Surrogate-model predictions

Calculations on the As–Sc complex (AsHf–ScHf) in HfO2 (Pca2_1) with ML-predicted HSE yield a binding energy of the complex for As_Hf^{1+} + Sc_Hf^{1-} -> (As_Hf-Sc_Hf)^{0} (isolated defects minus complex) of 0.32 eV.
Calculations on Cu on Zr's site next to interstitial Zr in monoclinic ZrO2 (P21/c) with ML-predicted HSE yield a binding energy of the complex for Cu_Zr^{3-} + Zr_i^{0} -> (Cu_Zr-Zr_i)^{3-} (isolated defects minus complex) of 1.71 eV.
With surrogate HSE, we obtain for the I–vacancy complex (IO–VO) in ordered Hf0.5Zr0.5O2 (Pc) (an ordered alloy) (remark: shallow levels aren't counted) a charge-state transition level (5+/3+) referenced to the VBM of 0.78 eV.
With ML-estimated HSE, we obtain for the Hf–H complex (Hf_Ga–H_i) in ZB GaAs a binding energy of the complex for Fermi level at the conduction band minimum (isolated defects minus complex) of 0.86 eV.
With ML-HSE, we obtain for Zn on Se's site next to a vacancy of Se in zinc-blende ZnSe (F-43m) a binding energy of the complex for neutral pair from neutral constituents (isolated defects minus complex) of 0.86 eV.
Calculations on a vacancy of As next to interstitial F in zinc-blende AlAs (F-43m) with estimated HSE yield a binding energy of the complex for Fermi level at the valence band maximum (isolated defects minus complex) of 1.31 eV.
With surrogate HSE, we obtain for the vacancy–Cu complex (V_Al–Cu_i) in sapphire (Al2O3) a binding energy of the complex for V_Al^{3-} + Cu_i^{1+} -> (V_Al-Cu_i)^{2-} (isolated defects minus complex) of 2.81 eV.
With ML-estimated HSE, we obtain for vacancy-mediated Sc diffusion on the C sublattice in 4H-SiC (1+ charge state) a migration barrier of 5.94 eV.
Calculations on the Re–Be complex (Re_Ga–Be_i) in wurtzite GaN with surrogate HSE yield a binding energy of the complex for Re_Ga^{3+} + Be_i^{2+} -> (Re_Ga-Be_i)^{5+} (isolated defects minus complex) of -2.45 eV.
Calculations on vacancy-mediated Sr diffusion on the Be sublattice in wurtzite BeO (2- charge state) with ML-r²SCAN yield a migration barrier of 2.39 eV.
Calculations on the Nb–Y complex (NbW–YW) in 2H-WS2 with surrogate HSE (remark: shallow levels aren't counted) yield a charge-state transition level (0/1−) referenced to the VBM of 0.19 eV.
Calculations on vacancy-mediated I diffusion on the O sublattice in β-Ga2O3 (3+ charge state) with ML-estimated r²SCAN yield a migration barrier of 2.45 eV.